amorphous SiBH (atomic ratio Si:B:H = 41:49:10, mass density 2.649 g cm⁻³)
functional: ML-r2SCAN+rVV10
remark: a learned potential made the glass
ΔE_form: 0.28 eV per atom

Fe2MnSn [Fm-3m], pair of Fe_Mn and Mn_Fe antisite defects, charge: 0
functional: ML-DFT (r2SCAN)
formation energy of a close antisite pair: 0.05 eV

Ga10Si2O19(010) surface [Cmc2_1], from the bulk band edges
functional: ML-hybrid DFT (HSE06)
VBM depth below vacuum: 9.09 eV

C6H7Br2N [P-1]
functional: ML-r2SCAN+rVV10
hole effective mass: 5.1 m_e

InxGa1−xAs (x = 0.8125)/InxGa1−xSb (x = 0.25) heterostructure, strained to InAs (001)
functional: ML-HSE06+SOC
remark: this method failed a lab check
conduction band offset ΔE_c (positive if lower in In0.8125Ga0.1875As): 0.80 eV

Mg2ZnTe3 [Cc], Co on Mg's site, in the growth that favours it most
functional: ML-r2SCAN+rVV10 with HSE06 band edges
remark: further charges may be stable
ΔH_f (E_F = E_VBM + E_g/2): 0.47 eV

amorphous Pb0.5La0.36Si0.14O1.32
functional: ML-r2SCAN+rVV10
remark: a learned potential made the glass
ρ: 6.92 g/cc

LaCdAsO [P4/nmm], absolute temperature 300 K
functional: ML-DFT (r2SCAN)
isotopically pure lattice thermal conductivity: 4.2 W/m-K